Learned estimates of DFT results for known or invented materials (not simulated directly):

* NiAl(110) on ZnF2(110) (rutile structure): ML-r2SCAN+rVV10 with HSE06 band edges electron barrier 1.21 eV
* Au (111) in contact with La2SiO5 (100): ML-r2SCAN+rVV10 with HSE06 band edges electron barrier 3.83 eV
* K (110) in contact with corundum-structured Ga2O3 (01−12): ML-r2SCAN+rVV10 with HSE06 band edges electron barrier 0.38 eV
* Sn (100) in contact with baddeleyite-structured ZrO2 (111): ML-r2SCAN+rVV10 with HSE06 band edges electron barrier 1.23 eV
* Pb(111) on ThO2(110) (fluorite structure): ML-r2SCAN+rVV10 with HSE06 band edges electron barrier 3.09 eV
* Cu (111) in contact with MgCO3 (10−14): ML-r2SCAN+rVV10 with HSE06 band edges electron barrier 2.80 eV
* Co(0001) on CaF2(111) (fluorite structure): ML-r2SCAN+rVV10 with HSE06 band edges electron barrier 3.79 eV
* Al3Sc (111) in contact with corundum-structured In2O3 (01−12): ML-r2SCAN+rVV10 with HSE06 band edges electron barrier -0.59 eV
* W (110) in contact with AlF3 (01−12): ML-r2SCAN+rVV10 with HSE06 band edges electron barrier 2.74 eV
* Pd (111) in contact with MgWO4 (010): ML-r2SCAN+rVV10 with HSE06 band edges electron barrier 1.37 eV
* Ru (0001) in contact with β-gallia-structured Ga2O3 (010): ML-r2SCAN+rVV10 with HSE06 band edges electron barrier 1.14 eV
* Rh (001) in contact with SrSnO3 (001): ML-r2SCAN+rVV10 with HSE06 band edges electron barrier 0.61 eV
* Sb (0001) in contact with Sr-terminated SrZrO3 (010): ML-r2SCAN+rVV10 with HSE06 band edges electron barrier 3.30 eV
* Be (0001) in contact with Ta2O5 (100): ML-r2SCAN+rVV10 with HSE06 band edges electron barrier 0.76 eV
* Cd (0001) in contact with zinc blende-structured BN (110): ML-r2SCAN+rVV10 with HSE06 band edges electron barrier 1.84 eV
* Co (0001) in contact with Si2N2O (010): ML-r2SCAN+rVV10 with HSE06 band edges electron barrier 4.12 eV